A fitted model's guesses for known or invented materials.

When a largely disordered LaRe electrode on a-HfSiO4 is calculated with ML-r2SCAN (remark: a learned potential made the glass; this method failed a lab check), the effective work function (EWF) is 3.60 eV. We ran ML-r2SCAN on Ca3Co2Ga7 (Cmmm) and found that its bare plasma frequency ωpl is 2.98 eV. When platinum(IV) selenide (P-3m1) (temperature: 300) is calculated with ML-r²SCAN+rVV10, the isotope-pure κph at T = 300 K, averaged over directions (BTE, r2SCAN) is 43 W/(m K). When β-silicon nitride-type Si3N4(10−10) with a Cu(001) overlayer is calculated with ML-r²SCAN+rVV10 with HSE06 band edges, the n-type barrier height is 3.64 eV. When SrNb2O6 (P-31m) is calculated with ML-B3LYP, the high-frequency dielectric constant ε∞ is 3.74. We ran ML-r2SCAN on Ir22Mo3Cr9Ta4 (Amm2) and found that its bulk modulus is 289 GPa. When CdS(10-10) contacted by Fe3Si is calculated with ML-r2SCAN, the interfacial energy is 1.87 J/m². We ran ML-r2SCAN on the (100) surface of Mg5Zn6 (Cmmm) and found that its surface energy per unit area is 0.87 J/m².